Rough figures, taken from calculations and perturbed at random.

For reference, the approximate r²SCAN ΔE vs. main interface site (Ge site, Si0.5Ge0.5 atomic layer 1) for S in place of Ge or Si at the interface of Si0.5Ge0.5 on Si(001) (1.69×10¹⁴ per cm²) (remark: the alloy is an ordered stand-in) is about -0.06 eV.
If approximate r²SCAN is used for the In0.25Ga0.75N/GaN(0001) heterostructure with an interfacial N atom replaced by C (2.85×10¹⁴ per cm²), the resulting energy difference ΔE (N site in the bulk-like region of GaN minus main interfacial site) is 0.2 eV.
At the approximate r²SCAN level, the energy difference ΔE (Si site in the bulk-like region of Si0.75Ge0.25 minus main interfacial site) for Ga substituting for Ge or Si at the Si0.75Ge0.25/Si(001) heterointerface (1.69×10¹⁴ per cm²) (remark: the alloy is an ordered stand-in) is -0.01 eV.
If you need the energy difference ΔE (Ga site in the bulk-like region of In0.5Ga0.5As minus main interfacial site) for Si substituting for Al, Ga or In at the In0.5Al0.5As/In0.5Ga0.5As(001) interface (1.44×10¹⁴ per cm²), approximate r²SCAN gives 0.1 eV.
Property: energy difference ΔE (In site in the bulk-like region of In0.5Al0.5As minus main interfacial site); system: substitutional Si on the Al or In site at the In0.5Al0.5As/InP(001) heterointerface (1.43×10¹⁴ per cm²); approximate HSE06 value: 0.2 eV.
The predicted energy difference ΔE (As site in the bulk-like region of In0.5Al0.5As minus main interfacial site) for the In0.5Al0.5As/In0.5Ga0.5As(001) heterostructure with an interfacial As atom replaced by P (1.44×10¹⁴ per cm²), using approximate r²SCAN, is about 0.0 eV.
